Neural-network predictions for possibly hypothetical materials:

Crystal, Space group, Theory, αs (opaque sample) [%]
ZnScAl, Cmcm, ML-r²SCAN, 41.3
AlNbRu, Cmcm, ML-r²SCAN, 44.2
Ti₂RhMn₃, P4/mmm, ML-r²SCAN, 42.4
CaCoBi, Pnma, ML-r²SCAN, 54.9
V₁₂PdGa₃, Pmmm, ML-r²SCAN, 35.8
Co₃In₂Ge₂, Immm, ML-r²SCAN, 48.3
Y₂Pd₃, Cmce, ML-r²SCAN, 44.7
scandium antimonide, Fm3̄m, ML-r²SCAN, 55.3